Values estimated by a neural network for known or invented materials

formula & symmetry & method & B0 [GPa] \\
\hline
Ag2InNi4Zn & R-3m, #166 & ML-r²SCAN & 147 \\
Pd8RhRu2 & Immm, #71 & ML-r²SCAN & 204 \\
GeMoO10Ti2Tl2 & P2, #3 & ML-r2SCAN+U+rVV10 & 58 \\
Ag3BaS4SbSe & R3, #146 & ML-r2SCAN+rVV10 & 41.5 \\
Nb4NiS4Si2 & P2/m, #10 & ML-r²SCAN & 110 \\
AlB12Ge2 & Pnma, #62 & ML-r2SCAN+rVV10 & 172 \\
La2RuC4 & Ibam & ML-r²SCAN & 129 \\
Li4Ca4TaGa6Rh3 & F-43m & ML-r²SCAN & 68 \\
B6CSiTi5 & P6_3/mmc, #194 & ML-r2SCAN+rVV10 & 235 \\
As2La3P8Sn8 & P4mm, #99 & ML-r2SCAN+rVV10 & 61 \\
NdH18Pt2C8Br7 & C2/c & ML-r2SCAN+rVV10 & 13.8 \\
CoH6NaRb2 & P-3m1, #164 & ML-r2SCAN+rVV10 & 22.6 \\
Cu2SnTaTe5 & P2_1/m, #11 & ML-r2SCAN+rVV10 & 31.4 \\
FInO3Sn2 & P4/nmm, #129 & ML-r2SCAN+rVV10 & 57 \\
In2KS3TeTl & Cc, #9 & ML-r2SCAN+rVV10 & 25.2 \\
CsTlIn2S4 & C2/c & ML-r²SCAN & 25.7 \\
B2I12Mg3 & P-3, #147 & ML-r2SCAN+rVV10 & 11.8 \\
Mg12AgIn3 & P4/mmm & ML-r²SCAN & 45.5 \\
Au3SeF & Pmma & ML-r2SCAN+rVV10 & 45.8 \\
Ca4CrO12V3 & R-3, #148 & ML-r2SCAN+U & 187 \\
NiPd3Te8 & C2/m, #12 & ML-r2SCAN+rVV10 & 62 \\
BrILuSY & Cc, #9 & ML-r2SCAN+rVV10 & 26.9 \\
K15CdCu8Gd8O48 & I-4 & ML-r2SCAN+U & 82 \\
Mg8NiY7Zn16 & P6_422, #181 & ML-r²SCAN & 68 \\
W2Co3Ge & P63/mmc & ML-r²SCAN & 282 \\
Ni2Ti2Zn3 & R-3m, #166 & ML-r²SCAN & 135 \\
C2GeSbV4 & P-6m2, #187 & ML-r²SCAN & 170 \\
Nb3Si2Y & Imma, #74 & ML-r²SCAN & 142 \\
Cr2GdS12Ta3 & P2/m, #10 & ML-r2SCAN+rVV10 & 40.0 \\
MgTaGeRh & R3m & ML-r²SCAN & 147 \\
Nb5Ni6Sn6 & Cm, #8 & ML-r²SCAN & 145 \\
Pd5Rh7Sc31Ti35 & R-3m, #166 & ML-r²SCAN & 96 \\